Source of all values: a machine-learned model estimating the named method's output, not calculations or measurements. Some random noise has been added.

Estimated defect binding energy (pair and separate parts all uncharged, positive means bound) for a defect pair in monolayer MoTe2 with substitutional Pt on the Te site next to a vacancy on the Mo sublattice (ML-predicted HSE06): 1.9 eV.
The ML-predicted HSE06 functional places the neutral-state binding energy for an interstitial Cu atom and Te on the S sublattice in adjacent positions in the bulk 2H-WS2 lattice at 0.20 eV.
Estimated pair binding energy for Zr on the Ca sublattice next to an interstitial Cl atom in fluorite CaF2 (remark: all defects neutral) (ML-predicted HSE06): 7.77 eV.
The ML-predicted HSE06 result for the pairwise binding energy of the nearest-neighbour configuration of As at a site normally held by S and Bi on the Mo sublattice in bulk 2H-MoS2 (remark: all defects neutral) is about -0.2 eV.
For an extra W atom between lattice sites next to one Zn atom in an interstitial position in GaAs, the ML-predicted HSE06 binding energy (separated minus paired, all defects neutral) is 1.01 eV.
What does ML-predicted HSE06 give for the complex binding energy (sum of the two neutral formation energies minus that of the neutral pair) of Cu at a site normally held by Sr adjacent to interstitial Fe in SrTiO3 (I4/mcm)? about 4.1 eV.
Density functional theory with ML-predicted HSE06 puts the binding energy (drop in energy from two distant neutral defects to one neutral pair) for zinc-blende AlAs with one Sb atom in place of a host As atom sitting right next to the V_Al defect at about 0.69 eV.
At the ML-predicted HSE06 level, the defect binding energy (pair and separate parts all uncharged, positive means bound) for the Cl_Sb substitutional defect and the Br_Sb substitutional defect in adjacent positions in the GaSb (F-43m) lattice is 0.56 eV.
Result for a complex of an interstitial Zr atom and the Pt-on-B substitution at nearest-neighbour separation in zinc-blende BAs, ML-predicted HSE06 level, pair stabilization energy (energy saved by combining two neutral defects into a neutral complex): 1.1 eV.
With ML-predicted HSE06, the binding energy (separated minus paired, all defects neutral) for the Ru-on-Si substitution directly beside one S atom in an interstitial position in hafnon, HfSiO4 is 2.8 eV.
We report the ML-predicted HSE06 pair binding energy for an interstitial Pt atom captured by the Si monovacancy in 4H-SiC (remark: all defects neutral) as about 9.82 eV.
Going by ML-predicted HSE06, the defect-pair binding energy (all species neutral, positive for attraction) for the nearest-neighbour pair of a single Ca atom replacing Si and one Zr atom in place of a host Si atom in Si3N4 should be 0.2 eV.
Here the binding energy (neutral pair relative to its separate neutral parts, positive if bound) for an extra S atom between lattice sites directly beside substitutional Mg on the Ga site in zinc-blende GaSb is given by ML-predicted HSE06 as 0.84 eV.
Property: pair binding energy; system: the first-neighbour pair formed by one Ni atom in an interstitial position and one Au atom in an interstitial position in rutile GeO2 (remark: all defects neutral); ML-predicted HSE06 value: 1.95 eV.
In the ML-predicted HSE06 description of the first-neighbour pair formed by an extra S atom between lattice sites and Te occupying one O site in rutile SnO2 (remark: all defects neutral), the binding energy is about 0.8 eV.
For one Sc atom in an interstitial position and Ge on the Cd sublattice on neighbouring sites in zinc-blende CdTe, we find the ML-predicted HSE06 pair dissociation energy (energy needed to split the neutral pair into isolated neutral defects) to be about 1.04 eV.
ML-predicted HSE06 | one Na atom in an interstitial position adjacent to Cl on the O sublattice in wurtzite BeO | neutral binding energy (referenced to the two isolated neutral defects, positive if pairing is favoured) | -0.7 eV
